These calculated values have been blurred a little, so none is exact

Crystal; Space group; Case; Theory; Remark; Result
c-In2O3; -; substitutional Ge on the In sublattice paired with Si on the In site; approximate HSE06; -; binding energy with pair and constituents neutral 0.25 eV
diamond-cubic Ge; -; nearest-neighbour pair of one Sn atom in place of a host Ge atom and In at a site normally held by Ge; approximate HSE06; -; pair binding energy at total charge -1 -0.19 eV
wurtzite AlN; -; Li on Al's site next to Y on Al's site; approximate HSE06; "the host may rearrange around Li_Al–Y_Al(+2); the host may rearrange around Li_Al–Y_Al(+1)"; ε(+2/+1) − E_V 0.36 eV
GaSb-I; -; Ga vacancy in the first coordination shell of the Te_Sb substitutional defect; approximate HSE06; -; transition level above valence band (0/-1) 0.1 eV
anatase TiO2; -; vacant O site beside an O vacancy; approximate HSE06; -; binding energy of the pair in charge state +4 -0.3 eV
tetragonal SrTiO3; -; Sr vacancy immediately neighbouring the Nb_Ti substitutional defect; approximate HSE06; "sensitive to the host's soft mode; the perfect host can distort, which the reference lacks; the host may rearrange around Nb_Ti–v_Sr(+2); a lower state of Nb_Ti–v_Sr(+2) may be missing"; ε(+2/-1) − E_V -0.05 eV
monoclinic HfO2; -; Lu on Hf's site next to Y on Hf's site; approximate HSE06; -; binding energy (positive if they attract) (Lu_Hf(-1) + Y_Hf(-1) → Lu_Hf–Y_Hf(-2)) -0.38 eV
Cu2O; Pn-3m; nearest-neighbour configuration of the Na-on-Cu substitution and a single Mg atom replacing Cu; approximate HSE06; "the host may rearrange around Mg_Cu–Na_Cu(-1); the host may rearrange around Mg_Cu(-1)"; reaction energy gain for Mg_Cu(-1) + Na_Cu(0) → Mg_Cu–Na_Cu(-1) 1.11 eV
theta-Al2O3; C2/m; gallium on the aluminum site beside fluorine at an oxygen site; approximate HSE06; -; binding energy, neutral complex from neutral partners 0.91 eV
monoclinic Ga2O3; -; one Ga atom in an interstitial position immediately neighbouring In at a site normally held by Ga; approximate HSE06; -; defect-pair binding energy for In_Ga(0) + Ga_i(+3) → In_Ga–Ga_i(+3) 0.6 eV
diamond cubic Si; Fd-3m; complex of As in place of one Si atom and an As_Si substitution; approximate HSE06; -; E_B (neutral) -0.03 eV
2H-MoS2; P63/mmc; one Ti atom in place of a host Mo atom paired with the Cl-on-S substitution at nearest-neighbour distance; approximate HSE06; -; binding energy of the complex formed via Cl_S(+1) + Ti_Mo(-2) → Cl_S–Ti_Mo(-1) 1.53 eV
baddeleyite (ZrO2); -; Al_Zr-Sr_Zr complex; approximate HSE06; "the host may rearrange around Al_Zr–Sr_Zr(0); the host may rearrange around Sr_Zr(0)"; binding energy (positive if they attract) (between neutral defects) 1.26 eV
bulk hexagonal BN; -; B on N's site next to a vacancy of N; approximate HSE06; -; binding energy (positive if they attract) (Fermi level at mid-gap) 1.36 eV
zircon (ZrSiO4); -; F on O's site next to a vacancy of O; approximate HSE06; -; neutral complex dissociation energy 0.96 eV
zinc-blende BAs; -; Be_B-C_As pair; approximate HSE06; Be_B–C_As(0) may not be converged; binding energy with the Fermi level at the valence band's top 0.83 eV
wurtzite ZnO; -; Sn_Zn substitutional defect adjacent to the Sn-on-Zn substitution; approximate HSE06; at or just beyond a band edge in HSE06; (+2/0) level measured from the valence band maximum 2.83 eV
InGaZnO4; P2/m; missing In atom beside Mg in place of one Zn atom, an ordered alloy; approximate HSE06; "the host may rearrange around Mg_Zn–v_In(0); Mg_Zn–v_In(-2) can rearrange into a lower defect; Mg_Zn–v_In can rearrange into a lower defect"; 0/-2 level, VBM-referenced 1.32 eV
zinc-blende InP; -; nearest-neighbor pair of substitutional O on the P sublattice and O substituting for P; approximate HSE06; -; transition level above valence band (+2/0) 0.76 eV
alpha-quartz SiO2; P3221; nearest-neighbour configuration of a single Si vacancy and As substituting for Si; approximate HSE06; "As_Si–v_Si(-1) has rearranged away from the named sites; the host may rearrange around As_Si–v_Si(-1)"; ε(0/-1) above the valence band maximum 2.77 eV
GaN; P63mc; interstitial Hf with charge +4, wurtzite; approximate r2SCAN; In r2SCAN a form with the displaced host atom further from the guest, or the host further rearranged, lies up to 0.2 eV below the lowest compact form; hopping barrier for long-range diffusion (within the (0 0 1) plane) 1.61 eV
YOF; R-3m; Pt in interstitial configuration in charge state 0, rhombohedral; approximate r2SCAN; -; migration enthalpy (within the (0 0 1) plane) 1.33 eV
HfZrO4; Pc; Mg replacing a Hf atom next to Ta at a Hf site, an ordered alloy; approximate HSE06; "some electrons of Mg_Hf–Ta_Hf(-5) may be the host's own; Mg_Hf–Ta_Hf(-5) may not be converged"; -2/-5 ionization level above the VBM 5.25 eV
4H-SiC; -; O_C-Sc_Si pair; approximate HSE06; -; charge-conserving binding energy for O_C(0) + Sc_Si(-1) → O_C–Sc_Si(-1) 1.85 eV
C; Fd-3m; Ge migration by the vacancy mechanism, diamond-cubic, on C's site, paired with a vacancy of C, charge -2; approximate HSE06; -; energy barrier for diffusion (excluding formation) (in all three dimensions) 8.61 eV
zinc-blende GaAs; F-43m; As on Ga's site next to Mg on Ga's site; approximate HSE06; -; binding energy of the complex formed via As_Ga(0) + Mg_Ga(-1) → As_Ga–Mg_Ga(-1) -0.05 eV
cubic Y2O3; -; F at a site normally held by O as a nearest neighbour of substitutional N on the O site; approximate HSE06; -; 0/-2 thermodynamic level (from VBM) 5.32 eV
SiGe; -; Fe interstitial carrying total charge 0, ordered zinc-blende, unpaired electrons: 2; approximate r2SCAN; The search reached its limit of time before it had tried every likely hop, so a lower path is likelier than usual; migration enthalpy (in all three dimensions) 1.13 eV
rock-salt MgO; -; N on the O site next to a H atom at an interstitial site; approximate HSE06; -; binding energy for N_O(-1) + H_i(-1) → N_O–H_i(-2) -0.62 eV
TaC; Fm-3m; O(C) diffusing via V(C), rock-salt; approximate r2SCAN; -; kinetic barrier to long-range diffusion (in all three dimensions) 3.44 eV
bixbyite Sc2O3; -; interstitial Ta atoms [+5]; approximate r2SCAN; r2SCAN's barrier changed by -0.33 eV from the smaller supercell to the larger, so it may not be converged in the cell's size; migration enthalpy (in all three dimensions) 3.6 eV